Machine-learning estimates, not calculations

tetragonal MnAl(201)/orthorhombic Cr3C2(100); surrogate r²SCAN+rVV10; work of separation: 4.42 J/m²
Cmce CoGe2(111) on P63/mmc Ru(0001); surrogate r²SCAN+rVV10; work of separation: 3.49 J/m²
I41/amd Sn(101) on P63/mmc BaAgSb(10-12); surrogate r²SCAN+rVV10 (remark: this method failed a lab check: work of separation); work of separation: 1.03 J/m²
tetragonal MnIr(110)/trigonal PtS2(0001); surrogate r²SCAN+rVV10 (remark: this method failed a lab check: work of separation); work of separation: 1.86 J/m²